Estimated by a model fitted to DFT

Q: What does ML-predicted HSE06 give for Nb substituting for Al beside N at an O site in α-Al2O3?
A: The binding energy for N_O(-1) + Nb_Al(+1) → N_O–Nb_Al(0) is 1.18 eV.

Task: estimate the ML-estimated HSE06 result for the 1NN complex of Ga on the In sublattice with a single Ni interstitial in bixbyite In2O3 [Ia-3].
Answer: binding energy (positive if they attract) (between neutral defects) 0.36 eV

Q: What does ML-estimated HSE06 give for the nearest-neighbour configuration of one C atom in place of a host O atom and the S_O substitutional defect in rock-salt MgO?
A: The binding energy for E_F pinned at the valence band's top is -0.1 eV.

Task: estimate the estimated HSE06 result for the Cu_Zn-Te_O complex in wurtzite ZnO [P63mc].
Answer: binding energy for Cu_Zn(+1) + Te_O(+2) → Cu_Zn–Te_O(+3) 0.82 eV

Q: What does ML-HSE06 give for the nearest-neighbour pair of Sc on the Hf sublattice and a single Ta atom replacing Hf in monoclinic HfO2 [P21/c]?
A: The binding energy associated with Sc_Hf(-1) + Ta_Hf(-1) → Sc_Hf–Ta_Hf(-2) is -0.15 eV.

Q: What does ML-HSE06 give for the first-neighbour pair formed by one Be atom in place of a host Ga atom and a single Sc atom replacing Ga in β-Ga2O3?
A: The fixed-charge binding energy for Be_Ga(+1) + Sc_Ga(0) → Be_Ga–Sc_Ga(+1) is 0.15 eV.

Q: What does ML-estimated HSE06 give for the B_Si-Ca_Si pair in alpha-quartz SiO2 [P3221]?
A: The binding energy (positive if they attract) (B_Si(+1) + Ca_Si(+1) → B_Si–Ca_Si(+2)) is 1.96 eV.

Q: What does ML-predicted HSE06 give for the In_Ti-Nb_Sr complex in antiferrodistortive SrTiO3?
A: The binding energy with pair and constituents neutral is 3.17 eV.

Q: What does ML-HSE06 give for a complex of a selenium atom occupying an oxygen site and a potassium atom at an interstitial site in alpha-quartz GeO2 [P3121]?
A: The binding energy for all-neutral constituents is 0.42 eV.

Q: What does ML-predicted HSE06 give for Ga substituting for S paired with substitutional O on the S sublattice in bulk 2H-WS2?
A: The binding energy (positive if they attract) (Ga_S(-1) + O_S(0) → Ga_S–O_S(-1)) is 0.27 eV.

Task: estimate the ML-predicted HSE06 result for one H atom in an interstitial position and S on the O sublattice on neighbouring sites in rutile TiO2.
Answer: charge-conserving binding energy for S_O(0) + H_i(+1) → S_O–H_i(+1) 0.12 eV

Task: estimate the ML-estimated HSE06 result for F at an interstitial site immediately neighbouring one Ti atom in place of a host Ge atom in diamond-cubic Ge [Fd-3m].
Answer: binding energy (positive if they attract) (Ti_Ge(0) + F_i(-1) → Ti_Ge–F_i(-1)) 0.5 eV

Q: What does estimated HSE06 give for Ca on B's site next to Ti on B's site in bulk hexagonal BN?
A: The binding energy of the complex formed via Ca_B(-1) + Ti_B(+1) → Ca_B–Ti_B(0) is 1.75 eV.

Task: estimate the surrogate HSE06 result for the Y_Zr-Zr_i complex in m-ZrO2.
Answer: reaction energy gain for Y_Zr(-1) + Zr_i(+4) → Y_Zr–Zr_i(+3) 1.22 eV

Q: What does ML-HSE06 give for a single Si atom replacing C paired with the Cu_i defect at nearest-neighbour distance in 4H-SiC?
A: The binding energy evaluated at the conduction band's bottom is 0.47 eV.

Task: estimate the estimated HSE06 result for an I_O substitution beside substitutional barium on the cerium sublattice in ceria (CeO2).
Answer: fixed-charge binding energy (q = +3) 1.44 eV

Q: What does estimated HSE06 give for the La_Al-Sr_Al pair in wurtzite AlN [P63mc]?
A: The complex binding energy, La_Al(+1) + Sr_Al(+1) → La_Al–Sr_Al(+2) is 0.1 eV.

Task: estimate the ML-predicted HSE06 result for Se on P's site next to Si on Ga's site in zinc-blende GaP [F-43m].
Answer: binding energy (positive if they attract) (Se_P(+1) + Si_Ga(+1) → Se_P–Si_Ga(+2)) -0.62 eV

Task: estimate the surrogate HSE06 result for an extra, interstitial O atom paired with a S atom at an interstitial site in bulk 2H-MoS2.
Answer: binding energy (positive if they attract) (O_i(0) + S_i(0) → O_i–S_i(0)) 0.44 eV

Task: estimate the surrogate HSE06 result for Ca on Sn's site next to In on Sn's site in cassiterite (SnO2).
Answer: neutral complex dissociation energy 0.95 eV

Task: estimate the ML-estimated HSE06 result for the nearest-neighbour pair of one I atom in place of a host Te atom and one In atom in place of a host Cd atom in zinc-blende CdTe.
Answer: neutral complex dissociation energy -0.05 eV

Q: What does ML-HSE06 give for N on Si's site next to interstitial Fe in silicon?
A: The binding energy for E_F pinned at the valence band's top is 0.55 eV.

Task: estimate the estimated HSE06 result for gallium replacing a beryllium atom paired with substitutional magnesium on the beryllium sublattice in wurtzite BeO [P63mc].
Answer: binding energy for Ga_Be(-1) + Mg_Be(0) → Ga_Be–Mg_Be(-1) 0.48 eV

Q: What does estimated HSE06 give for the Ag_Ga-Ca_Ga complex in crystalline InGaZnO4, with Ga and Zn ordered in rows?
A: The binding energy with pair and constituents neutral is 0.59 eV.